Output of a DFT surrogate for materials that may not exist

[ML-r2SCAN+rVV10] Dy1 Mg1 Na1 Se3 (No. 9): formation energy = -1.76 eV/atom